# Surrogate-model predictions for real and hypothetical materials (not first-principles results)

Ga₂Hg₂SeS₄ [Fmmm] by ML-HSE06+D3 → predicted VBM–CBM gap 1.51 eV
Na2SbGaSe4 [P21] by ML-evGW0 → predicted VBM–CBM gap 2.93 eV
Ni₁₀Nb₈O₂₉ [Fmm2] by ML-HSE06 → predicted VBM–CBM gap 0.93 eV
SrCeF₆ [Fm3̄m] by ML-HSE06 → predicted VBM–CBM gap 5.65 eV
SrRuC3 [P2/m] by ML-HSE06 → predicted VBM–CBM gap 0.00 eV
Mg₄Mn₃Ge₂I₁₂Cl₆ [C2] by ML-HSE06 → predicted VBM–CBM gap 3.26 eV
Mn₄H₁₇P₉O₂₃ [P1] by ML-HSE06 → predicted VBM–CBM gap 5.79 eV
K₂CdTeS [P2₁/m] by ML-HSE06 → predicted VBM–CBM gap 2.39 eV
NaVCo₃Pd₉Se₅ [Fmm2] by ML-HSE06 → predicted VBM–CBM gap 0.00 eV
CePo₂O₆ [Pbcn] by ML-HSE06 → predicted VBM–CBM gap 2.94 eV
Gd₂PdO₄ [P2₁/c] by ML-HSE06 → predicted VBM–CBM gap 2.81 eV
ScBO2Se [Cmc21] by ML-HSE06 → predicted VBM–CBM gap 2.65 eV
Li₂SeCl₆ [R3̄] by ML-HSE06 → predicted VBM–CBM gap 3.84 eV
TiRh2 [P-6m2] by ML-HSE06 → predicted VBM–CBM gap 0.00 eV
Ti(SeO₄)₂ [Pnma] by ML-G0W0 with spin-orbit coupling → predicted VBM–CBM gap 4.92 eV
Cs₂LaGdS₄ [P3̄m1] by ML-HSE06 → predicted VBM–CBM gap 3.24 eV